# Output of a DFT surrogate for materials that may not exist (not simulated directly)

When a Mo antisite on the Mg site in Mg₃MoN₄ (magnesium molybdenum nitride) [Pmn2₁, orthorhombic] is calculated with ML-DFT-HSE06 (remark: further charges may be stable), the transition level ε(0/−) measured from the VBM is 3.8 eV.

We ran ML-r2SCAN+rVV10 with HSE06 band edges on Li on Ga's site in HgGa4As4Se [R3m] (remark: further charges may be stable) and found that its transition level ε(0/−) measured from the VBM is 0.0 eV.

We ran ML-DFT-HSE06 on a vacancy on the Cu sublattice in wurtz-stannite Cu₂CdSiS₄ (remark: further charges may be stable) and found that its transition level ε(0/−) measured from the VBM is 0.1 eV.

When a Ti interstitial in Mg₂TiO₄ (magnesium titanium oxide) [Pbam, orthorhombic] is calculated with ML-DFT-HSE06 (remark: further charges may be stable), the transition level ε(0/−) measured from the VBM is 4.4 eV.

We ran ML-DFT-HSE06 on a Nb-for-Hf substitution in HfO₂ (hafnium oxide) [P2₁/c, monoclinic] (remark: further charges may be stable) and found that its transition level ε(0/−) measured from the VBM is 4.4 eV.

We ran ML-r2SCAN with HSE06 band edges on a vanadium antisite on the Ca site in CaV₂Se₆ (calcium vanadium selenide) [C2/m, monoclinic] (remark: further charges may be stable) and found that its transition level ε(0/−) measured from the VBM is 0.7 eV.

We ran ML-DFT-HSE06 on N on Se's site in SrCaSe2 [P4/nmm] (remark: further charges may be stable) and found that its transition level ε(0/−) measured from the VBM is 1.3 eV.

We ran ML-r2SCAN with HSE06 band edges on Cu on Be's site in BeSiN2 [I-42d] (remark: further charges may be stable) and found that its transition level ε(0/−) measured from the VBM is 2.7 eV.

When a vacancy on the Sr sublattice in SrHoCuTe₃ (strontium holmium copper telluride) [Cmcm, orthorhombic] is calculated with ML-r2SCAN+rVV10 with HSE06 band edges (remark: further charges may be stable; 4f levels left out), the transition level ε(0/−) measured from the VBM is 0.0 eV.

When an Ag-for-Mg substitution in BaMg₂Sb₂ (barium magnesium antimonide) [P3̄m1, trigonal] is calculated with ML-DFT-HSE06 (remark: further charges may be stable), the transition level ε(0/−) measured from the VBM is 0.1 eV.

When a Li-for-Cd substitution in ordered CdTe₀.₂₅Se₀.₇₅ [P4̄3m, cubic] is calculated with ML-r2SCAN+rVV10 with HSE06 band edges (remark: further charges may be stable), the transition level ε(0/−) measured from the VBM is 0.1 eV.

When Pt on O's site in Ag2O3 [Fdd2] is calculated with ML-DD-RSH-CAM (remark: further charges may be stable), the transition level ε(0/−) measured from the VBM is 1.8 eV.

We ran ML-r2SCAN with HSE06 band edges on Mg on Ga's site in YGaO3 [Pnma] (remark: further charges may be stable) and found that its transition level ε(0/−) measured from the VBM is 0.9 eV.

We ran ML-DFT-HSE06 on Os on La's site in NaLaOsH6 [F-43m] (remark: further charges may be stable) and found that its transition level ε(0/−) measured from the VBM is 2.0 eV.

When an Al-for-Si substitution in antifluorite Mg₂Si is calculated with ML-r2SCAN with HSE06 band edges (remark: further charges may be stable), the transition level ε(0/−) measured from the VBM is 0.1 eV.

We ran ML-DD-RSH-CAM on a Zr-for-La substitution in LaAgTe₂ (lanthanum silver telluride) [P4̄2₁m, tetragonal] (remark: further charges may be stable) and found that its transition level ε(0/−) measured from the VBM is 1.6 eV.

When Mg on Sc's site in Lu3ScO6 [R-3] is calculated with ML-DFT-HSE06 (remark: further charges may be stable), the transition level ε(0/−) measured from the VBM is 0.6 eV.

We ran ML-DFT-HSE06 on a vacancy on the Tl sublattice in Tl₂O₂ (thallium oxide) [P6₃/mmc, hexagonal] (remark: further charges may be stable) and found that its transition level ε(0/−) measured from the VBM is 0.4 eV.

We ran ML-DD-RSH-CAM on a Br-for-S substitution in Ag₂In₂SeS₃ [C2, monoclinic] (remark: further charges may be stable) and found that its transition level ε(0/−) measured from the VBM is 2.0 eV.

We ran ML-DD-RSH-CAM on H on O's site in Ba2Mg(BO3)2 [R-3m] (remark: further charges may be stable) and found that its transition level ε(0/−) measured from the VBM is 5.6 eV.

When a Ga-for-Ti substitution in TiSnO₄ (titanium tin oxide) [I4₁md, tetragonal] is calculated with ML-r2SCAN with HSE06 band edges (remark: further charges may be stable), the transition level ε(0/−) measured from the VBM is 0.6 eV.

When a Li-for-Zn substitution in ordered Cd₀.₅Zn₀.₅Te [R3m, rhombohedral] is calculated with ML-DFT-HSE06 (remark: further charges may be stable), the transition level ε(0/−) measured from the VBM is 0.1 eV.

We ran ML-DFT-HSE06 on a Cr-for-Ta substitution in weberite-type Y₃TaO₇ [C222₁, orthorhombic] (remark: further charges may be stable) and found that its transition level ε(0/−) measured from the VBM is 1.2 eV.

We ran ML-r2SCAN with HSE06 band edges on a S-for-F substitution in K₃Zn₂F₇ (potassium zinc fluoride) [I4/mmm, tetragonal] (remark: further charges may be stable) and found that its transition level ε(0/−) measured from the VBM is 3.3 eV.